1. monoclinic Fr$_{10}$Ba$_3$Sr$_2$Se$_{10}$O$_{30}$ (space group #15): ML-r2SCAN widest gap in the phonon density of states 215 cm-1
2. SbSiS3 (space group R-3): ML-r²SCAN+rVV10 frequency of the highest phonon mode 587 cm-1
3. monoclinic CH$_8$LaLiN$_2$O (space group #15): ML-r²SCAN+rVV10 crystal density 2.56 g/cm^3
4. orthorhombic TiSnSb$_4$ (space group #31): ML-r²SCAN+rVV10 electrical resistivity times electron mean free path (ρ·λ) for transport along the best axis 52.7 ×10⁻¹⁶ Ω m²
5. Rb2PtF6 (space group P-3m1): ML-r2SCAN m$_e$* along c 6.9 m₀
6. orthorhombic Na$_3$MoN$_3$ (space group #63), at 300 kelvin: ML-r2SCAN lattice contribution to the thermal conductivity 4.2 W/(m K)
7. cubic Na$_2$YPdO$_6$ (space group #225): ML-r2SCAN ratio of absorption cross-section to particle volume for a small sphere suspended in water at wavelengths of 700 to 1350 nm 9.1 μm²/μm³
8. BiNiMnO5 (space group P-1): ML-r²SCAN+U spacing between the uppermost valence band and the next one of like spin 0.096 eV
9. monoclinic MgCd$_2$S$_3$ (space group #9): ML-r²SCAN+rVV10 Young's modulus (Y) 47.6 GPa
10. orthorhombic caesium periodate (space group #62): ML-r2SCAN widest gap in the phonon density of states 459 cm-1
11. monoclinic MgMoO$_4$ (110)/trigonal Rb$_2$PtC$_2$ (10$\bar{1}$0) junction: ML-r²SCAN+rVV10 interface dipole Δ 1.49 eV
12. trigonal Ga$_2$Fe$_7$ (space group #162): ML-r2SCAN dip reflectivity R$_{dip}$ 47.5 %
13. CaIr4Ga8 (space group I4/mmm): ML-r2SCAN Im ε$_{inter}$ at ħω = 5 eV 11.0
14. amorphous La$_{0.7}$Mg$_{0.25}$B$_{0.05}$O$_{0.62}$N$_{0.51}$: ML-r²SCAN with HSE06's shift (remark: a learned potential made the glass; this method failed a lab check) refractive index at 633 nm 2.359
15. tetragonal Co$_2$NbCd (space group #123): ML-r2SCAN reflectivity for light of wavelength 650 nm 53.9 %
16. rhombohedral EuCoF$_6$ (space group #148): ML-r2SCAN Fröhlich polaron coupling constant for holes 10.9